These notes report only estimates from a machine-learned model of what the named methods would give, not calculations or measurements. Some random noise has been added.

If estimated HSE is used for a pair made of a Na dopant on a Si site and an Y dopant on a Si site in hafnon (HfSiO4), the resulting pair binding energy (neutral defects, isolated defects minus complex) is 0.9 eV.
Estimated HSE predicts the binding energy for neutral pair from neutral constituents (isolated defects minus complex) for substitutional antimony on the calcium site paired with boron in an interstitial position in CaF2 (Fm-3m) to be about 1.6 eV.
This section concerns S on O's site next to interstitial S in rutile SnO2 (P42/mnm), whose pairing energy (positive = bound) for neutral defects in estimated HSE is 0.2 eV.
Density functional theory with estimated HSE puts the binding energy (positive if they attract) (between neutral defects) for the Pt interstitial adjacent to the Mn interstitial in 4H-SiC at 2.50 eV.
For a system consisting of an interstitial Sc atom next to P on the Se site (Sc_{i}–P_{Se}) in 2H-WSe2, the estimated HSE pairing energy for neutral defects (isolated defects minus complex) is 2.2 eV.
For the N_C–Cuᵢ pair in zinc blende carborundum, the estimated HSE binding energy (positive if they attract) (between neutral defects) is 1.3 eV.
For a silicon–bismuth defect pair (SiTi–BiTi) in anatase TiO2 (I41/amd), we find the estimated HSE association energy for neutral defects (isolated defects minus complex) to be about 0.5 eV.
Estimated HSE | oxygen-site sulfur next to beryllium-site arsenic (SO–AsBe) in wurtzite BeO (P63mc) | E_b for neutral defects (positive = bound) | about 1.3 eV
[estimated HSE] The binding energy (positive if they attract) (between neutral defects) for a nearest-neighbor Zr_Ga–F_Sb pair in zinc-blende GaSb (F-43m) is 2.22 eV.
Property: complex binding energy for neutral pair from neutral constituents (> 0 is attractive); system: the Be(Zn)-F(Te) complex in ZnTe; estimated HSE value: 0.61 eV.
In this work, the binding energy (positive if they attract) (between neutral defects) for a Hf interstitial defect next to O-site Cl in anatase TiO$_2$ at the estimated HSE level is -0.5 eV.
In the estimated HSE description of Co on Hf's site next to H on O's site in monoclinic HfO2 (P21/c), the binding energy (positive if they attract) (between neutral defects) is 1.1 eV.
Note on a Zn–Y defect pair (Zn_{Al}–Y_{Al}) in theta-Al₂O₃: E_bind for neutral defects (energy cost of separating the pair) with estimated HSE is about 1.17 eV.
We report the estimated HSE binding energy of the complex (energy cost of separating the pair) for neutral defects for the platinum-vacancy pair (Pt_i–V_In) in cubic indium(III) oxide as 8.0 eV.
The estimated HSE prediction for the pairing energy (neutral pair from neutral constituents, > 0 is attractive) of the Mo_Ge–Au_i complex in rutile GeO2 is 1.06 eV.
If you need the binding energy E$_b$ (neutral defects, energy released on pairing) for Sr on Ti's site next to interstitial Li in anatase TiO2 (I41/amd), estimated HSE gives about 3.5 eV.
